# Learned estimates of DFT results for possibly hypothetical materials (not calculations)

When hexagonal NbAl2C3 (space group #194) is calculated with ML-r²SCAN, the estimated band gap E_g is 0.00 eV.
We ran ML-r2SCANh on orthorhombic K2Li2BaNiAs2S2 (space group #51) and found that its estimated band gap E_g is 1.11 eV.
When tetragonal CaOs2 (space group #123) is calculated with ML-r²SCAN, the estimated band gap E_g is 0.00 eV.
When rhombohedral Sr2NiIrO6 (space group #146) is calculated with ML-r2SCAN+U, the estimated band gap E_g is 0.79 eV.
When trigonal Ga3Bi2S (space group #164) is calculated with ML-r²SCAN, the estimated band gap E_g is 0.00 eV.
When triclinic C24H30Br2N2O6 (space group #2) is calculated with ML-r2SCAN+rVV10, the estimated band gap E_g is 3.02 eV.
We ran ML-r2SCANh on In16Be7PdO32 (space group I-4) and found that its estimated band gap E_g is 1.79 eV.
When orthorhombic Pd2InGe (space group #72) is calculated with ML-r²SCAN, the estimated band gap E_g is 0.00 eV.